Estimated by a model fitted to DFT

| compound | space group | system | method | remark | result |
|---|---|---|---|---|---|
| 2H-WS2 | P63/mmc | interstitial Ni atom with an interstitial Ni atom as its nearest neighbour | ML-estimated HSE06 | - | binding energy (Fermi level at the conduction band's bottom) 0.18 eV |
| monoclinic ZrO2 | P21/c | I_O-H_i pair | estimated HSE06 | - | pair binding energy at total charge 0 0.61 eV |
| TiO2 | - | Zn_Ti–V_Ti pair [-6], rutile | ML-estimated r2SCAN | - | hopping barrier for long-range diffusion 1.55 eV |
| α-Al2O3 | - | Nb atom at an interstitial site in charge state +3 | ML-r2SCAN | - | kinetic barrier to long-range diffusion 3.47 eV |
| cubic CeO2 | - | nearest-neighbour pair of interstitial Co and the N_O substitutional defect | surrogate HSE06 | - | binding energy for N_O(0) + Co_i(+2) → N_O–Co_i(+2) 1.11 eV |
| monoclinic HfO2 | - | nearest-neighbour configuration of substitutional As on the O site and a single Li interstitial | estimated HSE06 | - | defect-pair binding energy for As_O(+3) + Li_i(+1) → As_O–Li_i(+4) -0.2 eV |
| alpha-quartz SiO2 | - | Li_Si-Sr_Si complex | ML-estimated HSE06 | shallow levels aren't counted | -2/-3 level, VBM-referenced 4.83 eV |
| α-CaF2 | - | single C interstitial directly beside the Si-on-F substitution | ML-HSE06 | - | binding energy (positive if they attract) (Si_F(-1) + C_i(-1) → Si_F–C_i(-2)) 1.6 eV |
| bixbyite Sc2O3 | - | F atom at an interstitial site beside Mg in place of one Sc atom | estimated HSE06 | - | binding energy in the neutral charge state 1.2 eV |
| beta-Ga2O3 | - | nearest-neighbor pair of an extra, interstitial Ni atom and Si substituting for Ga | surrogate HSE06 | - | fixed-charge binding energy (q = +3) -0.78 eV |
| orthorhombic Si2N2O | - | interstitial Pt carrying total charge +1 | ML-estimated r2SCAN | - | migration barrier 0.8 eV |
| zinc-blende SiGe | F-43m | In on the Ge sublattice next to Ga on the Si sublattice, an ordered alloy | estimated HSE06 | shallow levels aren't counted | transition level above valence band (-1/-2) 0.38 eV |
| zinc-blende AlAs | - | Br_i carrying total charge +1 | surrogate HSE06 | - | migration energy 1.27 eV |
| C | Fd-3m | Zn_i [0], diamond-cubic | ML-estimated r2SCAN | - | hopping barrier for long-range diffusion 2.17 eV |
| tetragonal STO | - | chlorine-for-oxygen substitution adjacent to interstitial vanadium | ML-predicted DFT-HSE06 | shallow levels aren't counted | transition level below conduction band (+3/+2) 0.82 eV |
| beta-Si3N4 | - | C on Si's site next to Y on Si's site | ML-HSE06 | shallow levels aren't counted | -2/-3 charge-state transition energy above the VBM 4.72 eV |